Machine-learning estimates, not calculations

Crystal & Method & Remark & Result \\
\hline
cubic TiTc (100) grown on cubic RuTe2 (100) & estimated r2SCAN+rVV10 & this method failed a lab check: work of separation & work of separation per unit area 3 J/m2 \\
cubic CaSe (100) grown on hexagonal BaAgP (10-10) & estimated r2SCAN+rVV10 & - & work of separation per unit area 0.46 J/m2 \\
cubic AlP (110) grown on tetragonal Zn3P2 (100) & estimated r2SCAN+rVV10 & - & work of separation per unit area 1.85 J/m2 \\
cubic VN (100) grown on cubic SrHg (100) & estimated r2SCAN+rVV10 & - & work of separation per unit area 1.4 J/m2 \\
cubic LiGa (111) grown on cubic Pt (110) & estimated r2SCAN+rVV10 & - & work of separation per unit area 3.97 J/m2 \\
hexagonal Hf (0001) grown on tetragonal YSi2 (001) & estimated r2SCAN+rVV10 & - & work of separation per unit area 3.88 J/m2 \\
cubic Au (111) grown on tetragonal LuPO4 (100) & estimated r2SCAN+rVV10 & this method failed a lab check: work of separation & work of separation per unit area 0.58 J/m2 \\
Cmcm CaAg(001) on I4/mcm TiSb2(110) & estimated r2SCAN+rVV10 & - & work of separation per unit area 1.58 J/m2 \\
Ir(001) on GeO2(0001) (quartz structure) & estimated r2SCAN+rVV10 & this method failed a lab check: a work of adhesion's change between two substrates & interface separation energy 0.52 J/m2 \\
cubic PrH2 (110) grown on tetragonal TaRu (110) & estimated r2SCAN+rVV10 & - & work of separation per unit area 2.48 J/m2 \\
Fd-3m YPt2(111) on P63/mmc ZrNi3(0001) & estimated r2SCAN+rVV10 & - & work of separation per unit area 3.93 J/m2 \\
cubic HoMg (110) grown on tetragonal FePt (001) & estimated r2SCAN+rVV10 & - & work of separation per unit area 3.84 J/m2 \\
P6322 Ni3N(0001) on F-43m GaAs(111)B & estimated r2SCAN+rVV10 & this method failed a lab check: work of separation & work of separation per unit area 2.87 J/m2 \\
cubic YNi2 (111) grown on cubic LaMg (111) & estimated r2SCAN+rVV10 & - & work of separation per unit area 2.58 J/m2 \\
R-3m RbLuS2(0001) on Cmc21 Cs2Se3(110) & estimated r2SCAN+rVV10 & - & work of separation per unit area 0.4 J/m2 \\
cubic LaPb3 (110) grown on cubic ScNiSb (110) & estimated r2SCAN+rVV10 & this method failed a lab check: work of separation & work of separation per unit area 1.44 J/m2 \\